A fitted model's guesses for real and hypothetical materials (not calculations)

ML-r2SCAN+rVV10 run on trigonal Cu3Tm4Sb3Te6S6 (No. 156) (remark: without LO-TO splitting) finished: top zone-centre optical mode = 315 cm⁻¹
ML-hybrid DFT (HSE06) run on monoclinic SnGaCuLaO6 (No. 7) finished: ε_inf = 4.24